Rough figures, taken from calculations and perturbed at random

Q: What does approximate HSE06 give for Be on Ga's site next to Ge on Ga's site in β-Ga2O3?
A: The binding energy in the neutral charge state is 3.3 eV.

Task: estimate the approximate HSE06 result for the first-neighbour pair formed by Li on the Ga sublattice and Zn on the Ga sublattice in alpha-GaN.
Answer: energy gain upon Li_Ga(-1) + Zn_Ga(-1) → Li_Ga–Zn_Ga(-2) 0.38 eV

Q: What does approximate HSE06 give for yttrium on the zirconium site beside chlorine on the oxygen site in m-ZrO2 (remark: the host may rearrange around Cl_O(+3); the host may rearrange around Y_Zr(+1))?
A: The Fermi-level-dependent binding energy at the host's own trapped hole's level is 1.1 eV.

Task: estimate the approximate HSE06 result for the In_Ga-Si_As complex in zinc-blende GaAs.
Answer: binding energy with the Fermi level at mid-gap -0.08 eV

Q: What does approximate HSE06 give for N on O's site next to Sc on Mg's site in MgO (Fm-3m)?
A: The binding energy (positive if they attract) (Fermi level at the conduction band's bottom) is 0.78 eV.

Task: estimate the approximate HSE06 result for the Au_Si-Se_Si pair in silicon.
Answer: complex binding energy for total charge 0 1.6 eV

Q: What does approximate HSE06 give for a single N atom replacing O with interstitial H as its nearest neighbour in ferroelectric orthorhombic HfO2 (remark: the host may rearrange around N_O–H_i(+6); N_O–H_i(+6) may not be converged; the host may rearrange around N_O(+5); N_O(+5) may not be converged)?
A: The binding energy (positive if they attract) (N_O(+5) + H_i(+1) → N_O–H_i(+6)) is -0.6 eV.

Task: estimate the approximate HSE06 result for the C_O substitutional defect paired with a single C atom replacing O at nearest-neighbour distance in alpha-Al2O3 (R-3c) (remark: a level of C_O–C_O may be missing).
Answer: association energy for C_O(0) + C_O(0) → C_O–C_O(0) 3.59 eV